1. Er on 3C-SiC(001): ML-DFT-r2SCAN interface energy 0.81 J/m²
2. Au (111)/ZrSe₃ monolayer junction: ML-r²SCAN+rVV10 with HSE06 band edges (remark: this method failed a lab check) electron barrier 0.34 eV
3. (100) Au₄Pt₆Sn₂Tl₆Cs₃ surface [I4/mmm]: ML-r²SCAN+rVV10 work function 3.30 eV
4. GaAs₁₋ₓSbₓ (x = 0.875)/In₀.₂₅Al₀.₇₅As₀.₃₇₅Sb₀.₆₂₅ heterostructure, strained to InP (001): ML-HSE06 + SOC (remark: this method failed a lab check) electron barrier from the first layer into the second 0.14 eV
5. In₀.₁₈₇₅Al₀.₁₈₇₅Ga₀.₆₂₅As₀.₅Sb₀.₅/Al₀.₅Ga₀.₅As₀.₂₅Sb₀.₇₅ heterostructure, strained to InP (001): ML-HSE06 + SOC (remark: this method failed a lab check) hole barrier from the first layer into the second -0.07 eV
6. Ru2AuIr [I-4m2]: ML-DFT-r2SCAN estimated band gap 0.00 eV
7. a-Ge₁₉As₃₇Te₄₄: ML-r²SCAN with HSE06's shift (remark: a learned potential made the glass; this method failed a lab check) estimated Tauc gap 0.67 eV
8. Hf₆C₅O [C2/m]: ML-DFT-HSE06 estimated band gap 0.00 eV
9. (110) GePd₃Al₄ surface [Im3̄m]: ML-RPBE adsorption energy of H by RPBE 0.05 eV
10. Y₇FeW₈O₃₂ (yttrium iron tungsten oxide) [P1]: ML-r²SCAN+U formation energy -2.84 eV per atom
11. Cr₂CoNiC₂ (chromium cobalt nickel carbide) [P312]: ML-DFT-r2SCAN estimated band gap 0.00 eV
12. a-Si₀.₇₄Ba₀.₁₇Al₀.₀₉O₁.₁₀₇N₀.₄₅₂: ML-DFT-r2SCAN (remark: a learned potential made the glass) static dielectric constant 7.8
13. CdS (100) [F4̄3m] on ZnAl₂Se₄ (001) [I4̄], coincidence cell 2: ML-r²SCAN+rVV10 with HSE06 band edges valence offset (film less substrate) -0.27 eV
14. Cs2KLuH6 [Fm-3m], (111) surface: ML-DFT-r2SCAN surface energy 0.25 J/m²
15. Cs3HI2 [Amm2]: ML-DFT-HSE06 estimated band gap 4.00 eV
16. HfCu₂Te₂Se [C2/m], Al atom occupying a Hf lattice site (AlHf): ML-DD-RSH-CAM (remark: further charges may be stable) transition level above valence band (0/-1) 0.00 eV
17. Fm-3m SrSe(100) on Pm-3m YAg(110): ML-r²SCAN+rVV10 (remark: this method failed a lab check) work of separation 0.92 J/m²
18. FeTh2Bi4 [I4/mmm], (110) surface: ML-DFT-PBEsol work function 4.08 eV
19. BiSb₂O₄ [P1]: ML-r²SCAN+rVV10 mean electron effective mass 1.13 electron masses
20. Pnma YScO3(100) on P63/mmc InGaO3(10-10), fit 3: ML-r²SCAN+rVV10 with HSE06 band edges valence offset (film less substrate) -0.15 eV
21. amorphous Al71Ir29 oxide: ML-r²SCAN with HSE06's shift (remark: a learned potential made the glass; this method failed a lab check) estimated Tauc gap 4.22 eV
22. Ba₉Cu₂Cd₄O₁₄ (barium copper cadmium oxide) [C2/m], Cu-site vacancy (VCu): ML-DD-RSH-CAM (remark: further charges may be stable) transition level above valence band (0/-1) 1.78 eV
23. W5Be4B2 [I4/mmm]: ML-DFT-r2SCAN formation energy -0.12 eV per atom
24. Cu (001) in contact with La₂O₃ (0001): ML-r²SCAN+rVV10 with HSE06 band edges electron barrier 2.04 eV
25. Ni₆Sb₂As₄O₂₁ [Pna2₁]: ML-r²SCAN+U and HSE06 static dielectric constant 9.2
26. a-Hf₀.₉₁Si₀.₀₉O₀.₈N₀.₈: ML-r²SCAN with HSE06's shift (remark: a learned potential made the glass; this method failed a lab check) estimated Tauc gap 3.32 eV
27. TiO₂ (titanium oxide) [P4₂/mnm], Fe atom occupying a Ti lattice site (FeTi), in the growth that favours it most: ML-r²SCAN with HSE06 band edges (remark: further charges may be stable) formation energy with Fermi level in mid gap 0.45 eV
28. MgMnV5O12 [P1]: ML-r²SCAN+U estimated band gap 0.55 eV
29. Ca₂AlVAs₂ (calcium aluminum vanadium arsenide) [P1]: ML-r²SCAN+rVV10 estimated band gap 0.03 eV
30. TlGa15N16 [Im-3m], (110) surface, from the bulk band edges: ML-DFT-HSE06 ionization potential 5.63 eV
31. Zn2MnTeO6 [R3]: ML-r²SCAN+U bulk modulus 160 GPa
32. amorphous SiO₂–HfO₂ dielectric stack incorporating a layer of Sc–C–O with cation fractions of 75% Sc and 25% C: ML-DFT-r2SCAN (remark: a learned potential made the glass; this method failed a lab check; the HfO2 is largely crystalline) threshold shift -0.178 V